Estimates from a network trained on simulations for real and hypothetical materials.

ML-r²SCAN with HSE06 band edges run on InAs (100)–Nb₅Te₄ interface (remark: this method failed a lab check) finished: n-type SBH = -0.38 eV
ML-r²SCAN with HSE06 band edges run on O-terminated diamond (110)–Pt₃Pb interface (remark: this method failed a lab check) finished: n-type SBH = 3.05 eV
ML-r²SCAN with HSE06 band edges run on PtSn2 on O-terminated diamond(001) (remark: this method failed a lab check) finished: n-type SBH = 3.13 eV
ML-r²SCAN with HSE06 band edges run on diamond (110)–LaB₆ interface (remark: this method failed a lab check) finished: n-type SBH = 4.32 eV
ML-r²SCAN with HSE06 band edges run on LaB6 on In2AsP(001) (remark: this method failed a lab check) finished: n-type SBH = -0.20 eV
ML-r²SCAN with HSE06 band edges run on MgEr on Si(110) (remark: this method failed a lab check; 4f levels left out) finished: n-type SBH = 0.36 eV
ML-r²SCAN with HSE06 band edges run on H-terminated diamond (111)–Ta₅As₄ interface (remark: this method failed a lab check) finished: n-type SBH = 4.82 eV
ML-r²SCAN with HSE06 band edges run on AlAs (001)–Mo₂N interface (remark: this method failed a lab check) finished: n-type SBH = 0.96 eV
ML-r²SCAN with HSE06 band edges run on InAlAs₂ (001)–ScCu₂Ga interface (remark: this method failed a lab check) finished: n-type SBH = 0.25 eV
ML-r²SCAN with HSE06 band edges run on BP (110)–Ca₃Au interface (remark: this method failed a lab check) finished: n-type SBH = 1.28 eV
ML-r²SCAN with HSE06 band edges run on ZnO (101̄0)–MoP interface (remark: this method failed a lab check) finished: n-type SBH = -0.05 eV
ML-r²SCAN with HSE06 band edges run on GaN (0001̄)–EuSi₂ interface (remark: this method failed a lab check) finished: n-type SBH = 0.71 eV
ML-r²SCAN with HSE06 band edges run on TaPt2 on Si(111) (remark: this method failed a lab check) finished: n-type SBH = 0.68 eV
ML-r²SCAN with HSE06 band edges run on ZnS (110)–ErZn₁₂ interface (remark: this method failed a lab check; 4f levels left out) finished: n-type SBH = 1.20 eV
ML-r²SCAN with HSE06 band edges run on ZnO (0001)–Ir₂Si interface (remark: this method failed a lab check) finished: n-type SBH = -0.58 eV
ML-r²SCAN with HSE06 band edges run on 4H-SiC (0001̄)–NiBi₂ interface (remark: this method failed a lab check) finished: n-type SBH = 1.33 eV
ML-r²SCAN with HSE06 band edges run on InAlAs₂ (001)–AuPb₃ interface (remark: this method failed a lab check) finished: n-type SBH = 0.76 eV
ML-r²SCAN with HSE06 band edges run on H-terminated diamond (110)–IrGe interface (remark: this method failed a lab check) finished: n-type SBH = 4.91 eV
ML-r²SCAN with HSE06 band edges run on AlSb (110)–TiAl₃ interface (remark: this method failed a lab check) finished: n-type SBH = 0.85 eV
ML-r²SCAN with HSE06 band edges run on Pd on Si(110) (remark: this method failed a lab check) finished: n-type SBH = 0.58 eV
ML-r²SCAN with HSE06 band edges run on VCoSi on AlGaN2(0001) (remark: this method failed a lab check) finished: n-type SBH = 1.27 eV
ML-r²SCAN with HSE06 band edges run on AuGa2 on O-terminated diamond(110) (remark: this method failed a lab check) finished: n-type SBH = 3.72 eV
ML-r²SCAN with HSE06 band edges run on Co2P on O-terminated diamond(001) (remark: this method failed a lab check) finished: n-type SBH = 3.14 eV
ML-r²SCAN with HSE06 band edges run on GaN (101̄0)–Y₂C interface (remark: this method failed a lab check) finished: n-type SBH = 0.84 eV